According to ML-DFT-r2SCAN, Ti4Cu5Au2 (P2/m) has a wavelength (dip in reflectance) of 471 nm.
According to ML-DFT-r2SCAN, Ba2CuPd6Si (R-3m) has a wavelength (dip in reflectance) of 647 nm.
At the ML-DFT-r2SCAN level, TaRhCu2 (I-4m2) shows a wavelength (dip in reflectance) of 503 nm.
According to ML-DFT-r2SCAN, Ni7As2Te (I4/mmm) has a wavelength (dip in reflectance) of 437 nm.
According to ML-DFT-r2SCAN, Ta4Ti3In2Os3 (Fmm2) has a wavelength (dip in reflectance) of 473 nm.
At the ML-DFT-r2SCAN level, NbWMo2 (P4/mmm) shows a wavelength (dip in reflectance) of 449 nm.
At the ML-DFT-r2SCAN level, Sm4Ir3 (I-43d) shows a wavelength (dip in reflectance) of 512 nm.
At the ML-DFT-r2SCAN level, Mg3BC (Imma) shows a wavelength (dip in reflectance) of 464 nm.
According to ML-DFT-r2SCAN, Ca3ZnSn8Rh4Au4 (P4mm) has a wavelength (dip in reflectance) of 461 nm.
At the ML-r2SCAN+rVV10 level, Ba2AgSb3 (Pmm2) shows a wavelength (dip in reflectance) of 572 nm.
At the ML-DFT-r2SCAN level, Ti6Ru5Fe (Immm) shows a wavelength (dip in reflectance) of 492 nm.
At the ML-r2SCAN+rVV10 level, BaZrSb2 (R-3m) shows a wavelength (dip in reflectance) of 575 nm.
At the ML-DFT-r2SCAN level, HfRhFe (P4/nmm) shows a wavelength (dip in reflectance) of 487 nm.
At the ML-DFT-r2SCAN level, CePdZn (P-62m) shows a wavelength (dip in reflectance) of 422 nm.
At the ML-DFT-r2SCAN level, Ti2PTe (R3m) shows a wavelength (dip in reflectance) of 487 nm.
According to ML-DFT-r2SCAN, Ca5Zn4Si6Rh5 (Immm) has a wavelength (dip in reflectance) of 481 nm.
According to ML-DFT-r2SCAN, Sc6Mg5Ga (Cmmm) has a wavelength (dip in reflectance) of 433 nm.
According to ML-DFT-r2SCAN, Y5Sb5S4O4 (I-4m2) has a wavelength (dip in reflectance) of 528 nm.
At the ML-r2SCAN+rVV10 level, Sr2AgBi3 (Pmm2) shows a wavelength (dip in reflectance) of 592 nm.
At the ML-DFT-r2SCAN level, Sc2RuZn3 (P63/mmc) shows a wavelength (dip in reflectance) of 628 nm.
At the ML-DFT-r2SCAN level, NiY2ZnO (P4/mmm) shows a wavelength (dip in reflectance) of 634 nm.
According to ML-DFT-r2SCAN, AlCa2 (Pnma) has a wavelength (dip in reflectance) of 539 nm.
At the ML-DFT-r2SCAN level, TbSc6Al2Ge4Au9 (Cmcm) shows a wavelength (dip in reflectance) of 564 nm.
According to ML-DFT-r2SCAN, Sr2Pd4In3Ga (P-4m2) has a wavelength (dip in reflectance) of 425 nm.
According to ML-r2SCAN+rVV10, Li5Ir4F (P2/m) has a wavelength (dip in reflectance) of 574 nm.
At the ML-DFT-r2SCAN level, Y6Au5B (Immm) shows a wavelength (dip in reflectance) of 439 nm.
According to ML-DFT-r2SCAN, Cu3InS4 (I-42m) has a wavelength (dip in reflectance) of 625 nm.
At the ML-DFT-r2SCAN level, La24Sn4Ge6N7 (P3m1) shows a wavelength (dip in reflectance) of 553 nm.
At the ML-DFT-r2SCAN level, Ti3Nb9Ni4C7 (P3m1) shows a wavelength (dip in reflectance) of 511 nm.
At the ML-DFT-r2SCAN level, Zr4ZnCo3IrRu3 (Pm-3) shows a wavelength (dip in reflectance) of 507 nm.
At the ML-DFT-r2SCAN level, CrRh3 (Pm-3m) shows a wavelength (dip in reflectance) of 438 nm.
According to ML-DFT-r2SCAN, CrMnIrGe (F-43m) has a wavelength (dip in reflectance) of 509 nm.